Note: every value here is a machine-learned estimate of the named method's result; none was calculated or measured. Some random noise has been added.

ML-HSE06 binding energy (positive if bound) for neutral pair from neutral constituents for interstitial Ta paired with interstitial Ti in cubic ZnSe: 2.25 eV.
Checked the ML-HSE06 binding energy (positive if they attract) (between neutral defects) for Ti on Mg's site next to interstitial Au in MgO (Fm-3m) and got 4.5 eV.
In the ML-HSE06 description of an interstitial titanium atom complexed with an interstitial titanium atom in cubic indium(III) oxide, the E_bind for neutral pair from neutral constituents (positive = bound) is -0.5 eV.
For the Va_{Te}-O_{Te} complex in CdTe, the binding energy (positive if they attract) (between neutral defects) at the ML-HSE06 level of theory is about 0.6 eV.
Within ML-HSE06, the binding energy (positive if they attract) (between neutral defects) for W on Al's site next to interstitial Al in wurtzite AlN (P63mc) comes to -0.48 eV.
This section concerns a defect pair of an Y vacancy and a Zn interstitial defect in cubic O$_3$Y$_2$ (Ia-3, #206), whose association energy (energy released on pairing) for neutral defects in ML-HSE06 is 8.7 eV.
This section concerns a nearest-neighbor Li_{i}–O_{i} pair in beta-gallia, whose association energy (neutral pair from neutral constituents, > 0 is attractive) in ML-HSE06 is about 1.42 eV.
If you need the pairing energy (neutral defects, positive means attraction) for the Fe–Mn complex (Fe_{i}–Mn_{Zn}) in OZn, ML-HSE06 gives about 1.9 eV.
With the ML-HSE06 functional, the E_bind (positive if bound) for neutral pair from neutral constituents for a defect pair of a vacant O site and an Au-on-Y substitution in cubic yttrium oxide (Ia-3, #206) works out to 6.5 eV.
For the As–Li complex (As_O–Liᵢ) in rhombohedral perovskite lanthanum aluminum oxide, we find the ML-HSE06 binding energy of the complex (neutral pair from neutral constituents, energy released on pairing) to be about 3.8 eV.
In ML-HSE06, the Eb for neutral pair from neutral constituents (positive means attraction) associated with the B_i–Ni_Ga pair in GaSb (gallium(III) antimonide) is about 1.7 eV.
Our ML-HSE06 estimate of the pairing energy (positive means attraction) for neutral defects for the vanadium interstitial next to the Ta interstitial in alpha-Al₂O₃ is 1.1 eV.
Note on Ti on Sn's site next to interstitial S in alpha-SnO (P4/nmm): binding energy (positive if they attract) (between neutral defects) with ML-HSE06 is 2.4 eV.
This section concerns a defect pair of phosphorus incorporated on the carbon sublattice and interstitial manganese in zincblende carborundum, whose association energy (neutral pair from neutral constituents, energy cost of separating the pair) in ML-HSE06 is about 1.2 eV.
